Approximate values: calculated results with some random noise added.

For a system consisting of V(110) on LiTaO3(11−20) (lithium niobate structure), the approximate r²SCAN+rVV10 with HSE06 band edges barrier height ΦBn is 1.3 eV.
Within approximate r²SCAN with hybrid band edges, the conduction-edge offset (barrier for electrons) for the Ga0.9Be0.1O1.45–GaN interface (remark: a learned potential made the glass; this method failed a lab check: barrier for electrons) comes to 0.78 eV.
Note that the approximate r²SCAN+rVV10 with HSE06 band edges barrier height ΦBn for HfRu(110)/MgMoN2(0001) (remark: this method failed a lab check: a barrier's change between two metals on one substrate) is 1.0 eV.
For the barrier height ΦBn of ZrC on GaN(10-10) (remark: this method failed its lab check), approximate r²SCAN with HSE06 band edges yields 1.41 eV.
The approximate r²SCAN+rVV10 with HSE06 band edges value of the barrier height ΦBn for Ni3B(001)/triclinic HfZrO4(101) [baddeleyite (-101)] (remark: this method failed a lab check: a barrier's change between two metals on one substrate) is about 1.35 eV.
The table lists the approximate r²SCAN with hybrid band edges conduction-edge offset (barrier for electrons) for the B0.6Ta0.4O1.9–4H-SiC interface (remark: a learned potential made the glass; this method failed a lab check: barrier for electrons) as 0.8 eV.
We consider TiAlN2(001) [rock salt (100)]/CdZnTe2(001) [zincblende (100)] (remark: this method failed a lab check: a barrier's change between two metals on one substrate), for which the approximate r²SCAN+rVV10 with HSE06 band edges barrier height ΦBn is about 0.52 eV.
[approximate r²SCAN with HSE06 band edges] The barrier height ΦBn for AlGaAs2(001) covered by VCoSi (remark: this method failed its lab check) is about 1.3 eV.
